CdMgSi$_{2}$P$_{4}$ in I-4, #82, Cd_Mg + Mg_Cd antisite pair, charge: 0 by ML-r2SCAN meta-GGA → energy cost of swapping two nearby atoms -0.01 eV